Calculated results with some random noise added

## monoclinic HfO2 [P21/c], S on O's site next to Sc on Hf's site
approximate hybrid DFT (HSE06) results
remark: S_O–Sc_Hf(+5) may not be converged; a level of S_O–Sc_Hf may be missing
charge-state transition level (5+/3+) referenced to the VBM: 1.68 eV